# Machine-learning estimates (not first-principles results)

Compound  Symmetry  Method  Predicted band gap [eV]
triclinic C5H18CeFO10  P-1  ML-HSE06 hybrid DFT  4.41
monoclinic Ga2S2Se  Cc  ML-HSE06 hybrid DFT  2.71